Formula & Space group & System & Theory & Remark & Result \\
\hline
orthorhombic MoTi2N4 & #51 & - & ML-r2SCAN meta-GGA & - & compression modulus 278 GPa \\
(1 1 1) orthorhombic Hg7Cu5Tl7RbSb7S24 surface & #64 & from the bulk band edges & ML-r2SCAN+rVV10 & - & IP 4.90 eV \\
orthorhombic Gd2O5Te & #39 & V_Gd defect & ML-r2SCAN+rVV10 with HSE06 band edges & further charges may be stable & E(0/+) - E_VBM 0.95 eV \\
tetragonal NiCa2C6 & #123 & - & ML-HSE06 hybrid DFT & without LO-TO splitting & top zone-centre optical mode 1961 1/cm \\
junction between β-Ga2O3 and β-Ga0.5Al1.5O3, (001) orientation, at the in-plane lattice constant of β-Al0.25Ga1.75O3 & - & - & an ML model of a dielectric-dependent hybrid + SOC & this method failed a lab check & CBM of β-Al1.5Ga0.5O3 relative to β-Ga2O3 1.30 eV \\
amorphous Si:H (74 at.% Si and 26 at.% H, density 2.136 g/cm³) & - & - & ML-r2SCAN+rVV10 & a learned potential made the glass & Young's modulus 86 GPa \\
(2 1 0) orthorhombic AlCa3Ge2 surface & #62 & - & ML-r2SCAN meta-GGA & - & surface formation energy 0.74 J/m² \\
P3GeN2 & P63/mmc & (20-21) surface & ML-r2SCAN meta-GGA & - & WF 4.86 eV \\
Pnma SrSnO3(010) on Fm-3m SrS(100) & - & - & ML-r2SCAN+rVV10 with HSE06 band edges & - & VBM of SrSnO3 relative to SrS -1.62 eV \\
amorphous Sb17Si24Te59 & - & - & ML-r2SCAN meta-GGA & a learned potential made the glass & dielectric constant κ (static) 17.3 \\
MgZnSeS & P3m1 & interstitial H, in the growth that favours it most & ML-r2SCAN with HSE06 band edges & further charges may be stable & formation energy ΔE_f with the Fermi level at the center of the bandgap 1.81 eV \\
trigonal Ta8Sc7N16 & #164 & - & ML-r2SCAN meta-GGA & - & formation enthalpy -1.71 eV atom⁻¹ \\